Properties predicted by machine learning

* trigonal CaCeCo4Ge4 in No. 147: ML-DFT-r2SCAN 33 component of the elastic stiffness tensor in Voigt notation 128 GPa
* Al3CdInSe3 in P-6: ML-r2SCAN+rVV10 and r2SCAN 33 component of the elastic stiffness tensor in Voigt notation 72 GPa
* hexagonal Li2GeS3O8 in No. 186: ML-r2SCAN+U 33 component of the elastic stiffness tensor in Voigt notation 48 GPa
* tetragonal RbCd4Bi3 in No. 123: ML-DFT-r2SCAN 33 component of the elastic stiffness tensor in Voigt notation 39 GPa
* trigonal Mg4Rh2Ag3 in No. 164: ML-DFT-r2SCAN 33 component of the elastic stiffness tensor in Voigt notation 184 GPa
* CuB2C2 in Pnnm: ML-DFT-r2SCAN 33 component of the elastic stiffness tensor in Voigt notation 418 GPa
* monoclinic CuFeNb2O7 in No. 5: ML-r2SCAN+U 33 component of the elastic stiffness tensor in Voigt notation 182 GPa
* rhombohedral TmSc2Co9 in No. 166: ML-DFT-r2SCAN 33 component of the elastic stiffness tensor in Voigt notation 238 GPa
* monoclinic Pr11Y5O24 in No. 5: ML-DFT-r2SCAN 33 component of the elastic stiffness tensor in Voigt notation 203 GPa
* tetragonal La2ZnPd3Ge4 in No. 99: ML-DFT-r2SCAN 33 component of the elastic stiffness tensor in Voigt notation 151 GPa
* tetragonal Sr8ZnGe5 in No. 82: ML-r2SCAN+rVV10 33 component of the elastic stiffness tensor in Voigt notation 60 GPa
* triclinic C2H7CeO8S in No. 2: ML-r2SCAN+rVV10 33 component of the elastic stiffness tensor in Voigt notation 78 GPa